ML estimates for known or invented materials (not first-principles results).

We ran ML-DFT (r2SCAN) on the (001) tetragonal AgNa₂AsS₄ surface (I4̄2m) and found that its ionisation energy is 5.57 eV. We ran ML-DFT (r2SCAN) on the (010) orthorhombic Ni₂SiO₄ surface (Fddd) and found that its ionisation energy is 6.27 eV. When the (001) triclinic KCrGeTeS₃ surface (P1̄) is calculated with ML-DFT (r2SCAN), the ionisation energy is 3.70 eV. When the (01-12) surface of Be6AlCrP6S21 (R-3) is calculated with ML-r2SCAN+rVV10, the ionisation energy is 6.25 eV. When the (110) surface of ThSn2O6 (P42/mnm) is calculated with ML-DFT (r2SCAN), the ionisation energy is 7.06 eV. When the (010) monoclinic AcY₃Hf₂Ta₂N₁₀ surface (Pm) is calculated with ML-DFT (r2SCAN), the ionisation energy is 3.57 eV. We ran ML-DFT (r2SCAN) on the (001) surface of SrSnIr2O6 (C2/m) and found that its ionisation energy is 1.54 eV. When the (10-11) surface of CaMn2As2 (P-3m1) is calculated with ML-DFT (r2SCAN), the ionisation energy is 3.78 eV.